# Output of a DFT surrogate (not first-principles results)

InScTe3 (R3m) | ML-G0W0 with spin-orbit coupling | predicted band gap Eg: 1.21 eV
OsRh on top of amorphous ZrO2, with 4.5 interfacial O atoms per nm² | ML-DFT (r2SCAN) (remark: a learned potential made the glass; this method failed a lab check) | effective work function: 5.16 eV
Li4Fe3Ni3Te2O16 (Cm), neutral O vacancy, O-rich | ML-DFT (r2SCAN) | E_f: 2.21 eV
Al12PtBa4 (Im-3m) | ML-DFT (r2SCAN) | predicted band gap Eg: 0.00 eV
YZrCu (P4/nmm) | ML-DFT (r2SCAN) | Drude plasma frequency: 3.47 eV
DySeO3Cl (Pnma) | ML-DFT (r2SCAN) | me*: 3.7 m0
KNa2AsS4 (I-42m), (103) surface | ML-r2SCAN+rVV10 | valence band maximum below the vacuum level: 4.96 eV
Ta(110) on HfSiO4(100) (zircon structure) | ML-r2SCAN+rVV10 (remark: this method failed a lab check) | work of separation: 1.59 J/m²